YF3 (Pnma), O on F's site; ML-HSE06 (remark: further charges may be stable); ε(+1/0) − Ev 2.10 eV